A fitted model's guesses for real and hypothetical materials:

* BiGaO3 [Pm]: ML-r2SCAN+U (remark: without LO-TO splitting) ω_max(Γ) 673 cm-1
* InAlN (In fraction 0.125)/In0.3125Al0.4375Ga0.25N, coherently strained to (0001)-oriented GaN: ML-HSE06 + SOC (remark: this method failed a lab check) band offset CBM(second layer) − CBM(first layer) -1.05 eV
* a-Si–Ti–B–O (12.3 at.% Si, 12 at.% Ti, 10.9 at.% B and 64.9 at.% O): ML-r2SCAN+rVV10 (remark: a learned potential made the glass) E-modulus 56 GPa
* amorphous Nb52Ta48 at 2.236 g/cm³: ML-r2SCAN+rVV10 (remark: a learned potential made the glass) E-modulus 119 GPa
* CoS2 [P63/mmc]: ML-DFT (r2SCAN) intrinsic resistivity at 300 K 61 μΩ·cm
* ScAlTe3 [Ama2]: ML-r2SCAN+rVV10 hole eff. mass 0.48 m0
* Zr2Rh2Al15 [R-3m]: ML-DFT (r2SCAN) predicted energy gap 0.00 eV
* a-Al–Si–Y–O–N (21.6 at.% Al, 16.6 at.% Si, 3.3 at.% Y, 34.5 at.% O and 24 at.% N): ML-r2SCAN with HSE06's shift (remark: a learned potential made the glass; this method failed a lab check) predicted Tauc gap 4.90 eV
* film of ScCu on ZnTe (001): ML-DFT (r2SCAN) interfacial energy γ -0.44 J m⁻²
* Y2CuAu [P21/m]: ML-DFT (r2SCAN) predicted energy gap 0.00 eV
* CuInS2 (110) covered by NaF (100): ML-r2SCAN+rVV10 with HSE06 band edges band offset VBM(film) − VBM(substrate) -4.38 eV
* W2B (211) deposited on Au (111): ML-r2SCAN+rVV10 (remark: this method failed a lab check) work of separation 3.23 J m⁻²